Machine-learning estimates, not calculations

Calculations on Si on the P sublattice next to Zn at a site normally held by In in zinc-blende InP with ML-predicted HSE06 (remark: shallow levels aren't counted) yield a transition level above valence band (0/-1) of 0.13 eV.

Calculations on Hf on In's site next to Na on Ga's site in crystalline InGaZnO4, with Ga and Zn ordered in rows with ML-predicted HSE06 (remark: shallow levels aren't counted) yield a ε(+1/0) − E_V of 0.48 eV.

With ML-estimated HSE06, we obtain for the first-neighbour pair formed by Cl at an interstitial site and the C vacancy in diamond (C) (remark: shallow levels aren't counted) a +1/0 level, VBM-referenced of 0.92 eV.

Calculations on Ca on La's site next to interstitial Cl in hexagonal La2O3 with estimated HSE06 (remark: shallow levels aren't counted) yield a -1/-2 ionization level above the VBM of 2.83 eV.

Calculations on an interstitial H atom directly beside Mg at a site normally held by C in 3C-SiC with surrogate HSE06 (remark: shallow levels aren't counted) yield a +1/0 thermodynamic level (from VBM) of 0.92 eV.

With ML-predicted HSE06, we obtain for substitutional titanium on the gallium sublattice next to a titanium atom occupying a gallium site in zinc-blende GaAs (F-43m) (remark: shallow levels aren't counted) a +2/+1 thermodynamic level (from VBM) of 0.33 eV.

Calculations on an In atom occupying a Hf site next to Te substituting for O in monoclinic HfO2 with estimated HSE06 (remark: shallow levels aren't counted) yield a ε(-1/-2) referenced to the valence band edge of 5.68 eV.

With ML-HSE06, we obtain for a F_i interstitial beside a Be atom at an interstitial site in zinc-blende SiGe (an ordered alloy) (remark: shallow levels aren't counted) a transition level for +1/-1 relative to the VBM of 0.78 eV.